Q: What does ML-HSE06+SOC give for a Zn$_{0.25}$Cd$_{0.5}$Mg$_{0.25}$Te/Hg$_x$Zn$_{1-x}$Te (x = 0.625) heterostructure grown on Hg$_{0.625}$Zn$_{0.375}$Te(001) (remark: this method failed a lab check)?
A: The hole barrier from the first layer into the second is -0.48 eV.

Q: What does ML-HSE06+SOC give for In0.1875Ga0.8125As/Al0.875Ga0.125As on GaAs(001) (remark: this method failed a lab check)?
A: The hole barrier from the first layer into the second is 0.59 eV.

Task: estimate the ML-HSE06+SOC result for In0.375Ga0.625As/In0.125Ga0.875As0.25P0.75 on GaAs(001) (remark: this method failed a lab check).
Answer: hole barrier from the first layer into the second 0.40 eV

Q: What does ML-HSE06+SOC give for an In$_{0.5}$Ga$_{0.5}$As$_{0.5625}$P$_{0.4375}$/Hg$_{0.6875}$Zn$_{0.125}$Cd$_{0.1875}$S heterostructure grown on In$_{0.75}$Al$_{0.25}$P(110) (remark: this method failed a lab check)?
A: The hole barrier from the first layer into the second is 0.53 eV.

Task: estimate the ML-HSE06+SOC result for a Hg$_x$Mg$_{1-x}$S (x = 0.1875)/Si$_{1-x}$Ge$_x$ (x = 0.625) heterostructure grown on GaAs(001) (remark: this method failed a lab check).
Answer: hole barrier from the first layer into the second -2.09 eV

Q: What does ML-HSE06+SOC give for an In$_{0.375}$Ga$_{0.625}$As$_{0.375}$P$_{0.625}$/Zn$_{0.5}$Mg$_{0.5}$S$_{0.875}$Se$_{0.125}$ heterostructure grown on GaAs$_{0.0625}$P$_{0.9375}$(001) (remark: this method failed a lab check)?
A: The hole barrier from the first layer into the second is 1.76 eV.

Task: estimate the ML-HSE06+SOC result for a Si/Si$_{1-x}$Ge$_x$ (x = 0.59375) heterostructure grown on GaAs(001) (remark: this method failed a lab check).
Answer: hole barrier from the first layer into the second -0.31 eV

Task: estimate the ML-HSE06+SOC result for a GaAs$_{1-x}$P$_x$ (x = 0.125)/GaSb heterostructure grown on GaAs(001) (remark: this method failed a lab check).
Answer: hole barrier from the first layer into the second -1.16 eV

Q: What does ML-HSE06+SOC give for a MgSe/InAs$_{1-x}$P$_x$ (x = 0.875) heterostructure grown on InP(110) (remark: this method failed a lab check)?
A: The hole barrier from the first layer into the second is -1.51 eV.

Q: What does ML-HSE06+SOC give for an In$_x$Ga$_{1-x}$Sb (x = 0.25)/Al$_{0.25}$Ga$_{0.75}$As$_{0.3125}$Sb$_{0.6875}$ heterostructure grown on InAs(001) (remark: this method failed a lab check)?
A: The hole barrier from the first layer into the second is 0.29 eV.

Q: What does ML-HSE06+SOC give for an AlN/Mg$_{0.3125}$Cd$_{0.25}$Zn$_{0.4375}$O heterostructure grown on ZnO(10$\bar{1}$0) (remark: this method failed a lab check)?
A: The hole barrier from the first layer into the second is -0.26 eV.

Task: estimate the ML-HSE06+SOC result for a CdS$_{1-x}$Se$_x$ (x = 0.6875)/Cd$_{0.25}$Mg$_{0.75}$S$_{0.625}$Se$_{0.375}$ heterostructure grown on InP(001) (remark: this method failed a lab check).
Answer: hole barrier from the first layer into the second 0.73 eV

Task: estimate the ML-HSE06+SOC result for Si0.75Ge0.125Sn0.125/Si0.90625Ge0.09375 on Si0.5Ge0.5(001) (remark: this method failed a lab check).
Answer: hole barrier from the first layer into the second 0.30 eV

Task: estimate the ML-HSE06+SOC result for an Al$_x$Ga$_{1-x}$P (x = 0.375)/AlP heterostructure grown on Al$_{0.75}$Ga$_{0.25}$P(110) (remark: this method failed a lab check).
Answer: hole barrier from the first layer into the second 0.38 eV

Task: estimate the ML-HSE06+SOC result for a Si$_{1-x}$Ge$_x$ (x = 0.96875)/AlP heterostructure grown on GaAs(001) (remark: this method failed a lab check).
Answer: hole barrier from the first layer into the second 1.53 eV

Task: estimate the ML-HSE06+SOC result for an InAs/In$_{0.0625}$Al$_{0.9375}$As$_{0.375}$Sb$_{0.625}$ heterostructure grown on InP$_{0.6875}$Sb$_{0.3125}$(001) (remark: this method failed a lab check).
Answer: hole barrier from the first layer into the second -0.09 eV

Q: What does ML-HSE06+SOC give for a GaAs$_{1-x}$P$_x$ (x = 0.0625)/In$_x$Al$_{1-x}$P (x = 0.6875) heterostructure grown on In$_{0.1875}$Al$_{0.1875}$Ga$_{0.625}$As(110) (remark: this method failed a lab check)?
A: The hole barrier from the first layer into the second is 0.62 eV.

Q: What does ML-HSE06+SOC give for In0.6875Ga0.3125As/Al0.5Ga0.5As0.75Sb0.25 on InP(001) (remark: this method failed a lab check)?
A: The hole barrier from the first layer into the second is -0.02 eV.

Q: What does ML-HSE06+SOC give for an In$_x$Ga$_{1-x}$As (x = 0.625)/Al$_{0.625}$Ga$_{0.375}$As$_{0.4375}$Sb$_{0.5625}$ heterostructure grown on InP(001) (remark: this method failed a lab check)?
A: The hole barrier from the first layer into the second is -0.17 eV.

Q: What does ML-HSE06+SOC give for a Si$_{1-x}$Ge$_x$ (x = 0.28125)/Si$_{1-x}$Ge$_x$ (x = 0.625) heterostructure grown on Si$_{0.875}$Ge$_{0.125}$(001) (remark: this method failed a lab check)?
A: The hole barrier from the first layer into the second is -0.37 eV.

Task: estimate the ML-HSE06+SOC result for an In$_x$Ga$_{1-x}$Sb (x = 0.5625)/In$_{0.25}$Ga$_{0.75}$As$_{0.1875}$Sb$_{0.8125}$ heterostructure grown on Al$_{0.75}$Ga$_{0.25}$Sb(001) (remark: this method failed a lab check).
Answer: hole barrier from the first layer into the second 0.20 eV

Q: What does ML-HSE06+SOC give for an Al$_x$Ga$_{1-x}$As (x = 0.125)/In$_{0.25}$Al$_{0.125}$Ga$_{0.625}$As heterostructure grown on InP(001) (remark: this method failed a lab check)?
A: The hole barrier from the first layer into the second is 0.08 eV.

Task: estimate the ML-HSE06+SOC result for an InAs$_{1-x}$P$_x$ (x = 0.3125)/In$_{0.9375}$Ga$_{0.0625}$As$_{0.9375}$Sb$_{0.0625}$ heterostructure grown on InAs(001) (remark: this method failed a lab check).
Answer: hole barrier from the first layer into the second -0.15 eV

Q: What does ML-HSE06+SOC give for an In$_x$Ga$_{1-x}$As (x = 0.25)/In$_{0.9375}$Ga$_{0.0625}$As$_{0.625}$P$_{0.375}$ heterostructure grown on In$_{0.1875}$Al$_{0.8125}$As(001) (remark: this method failed a lab check)?
A: The hole barrier from the first layer into the second is -0.02 eV.